Estimates, from a fitted model

Columns: ML-estimated second-order elastic constant C12 [gigapascals]; ML-estimated formation energy [eV/atom]; ML-estimated highest phonon frequency [cm-1]; ML-estimated Debye characteristic temperature [K]; ML-estimated volume per atom [Å³/atom]
F₂ | 3.57 -0.22 1108 157 15.15
Pt₂HgO₃ | 117 -0.50 632 216 13.55
K2Rb2PBr7 | 8.9 -1.43 320 130 35.7
Co₂Zn₂YC (I4/mmm, no. 139) | 88 -0.35 584 381 14.01
CuCdO₂ | 102 -1.02 534 343 11.74
Hf₀.₈Y₀.₂O₁.₉₀₉ | 114 -3.86 790 464 12.00
Mg₀.₈Pd₀.₅₀₅₆Rh₅.₈₁₄₄W₀.₈₈ | 176 -0.25 281 401 14.17
ordered Rb₀.₂₅Li₀.₇₅Cl | 14.1 -2.15 283 278 22.9
P4/nmm Tm3Ni29Pb4B10 | 125 -0.33 589 352 11.47
AlNaS₂ | 25.6 -1.47 479 315 22.0
K9Mn4F17 | 29.5 -3.01 427 354 16.70
CdTe₀.₉₉Se₀.₀₁ | 38.0 -0.51 150 159 33.2
rubidium calcium chloride | 11.2 -2.62 264 230 30.3
NbNa₃ | 15.1 0.26 232 188 31.6
Ge₄Se₄Te₃Zn₂ | 24.0 -0.36 256 199 26.1
Fm-3m Zr0.94Sc0.06C0.94 | 99 -1.06 531 699 13.31
CaZn(CO3)2 | 85 -2.10 1436 513 10.60
GePtO₄ | 86 -1.24 821 504 10.19
scandium arsenate | 72 -2.58 914 584 11.30
RbBr₀.₉₂Cl₀.₀₈ | 5.5 -2.04 107 138 40.3
Sm2Hf2O7 | 108 -3.84 768 459 13.51
HgH₂Se₂ | 15.7 -0.09 2109 132 20.6
Eu₂Ge₂O₇ | 74 -2.72 849 386 13.47
Co₀.₉₅Ni₀.₀₅Te₂ | 52 -0.26 236 267 21.7
Ba₀.₉₉Sr₀.₀₁ | 7.7 -0.02 88.6 110 63.6
ordered Rb₀.₇₅Na₀.₂₅EuO₂ | 44.1 -2.78 497 304 17.03
MnTa | 81 -0.17 250 392 14.25
TiFeRh | 143 -0.50 297 354 13.87
Nb₀.₄₈Mo₀.₅₂ | 144 -0.13 256 367 16.59
Fd-3m Zn0.74Fe0.171Ga0.009Mg0.08Al1.99O4 | 172 -3.05 797 759 9.51
Ir₃Ta₅ (I4/mcm, no. 140) | 182 -0.45 260 276 16.54
praseodymium titanate | 123 -3.62 773 500 12.41